compound & space group & system & method & adsorption energy of NH3 by HSE06+D4 [eV] \\
\hline
IrInGa2 & Cmcm & (010) surface & an ML model of the study of adsorption in HSE06+D4 (starting from r2SCAN's structures) & -0.7 \\